Estimates from a network trained on simulations

Y2GdK3O6 (#164) by ML-HSE06 -> predicted band-gap energy 5.12 eV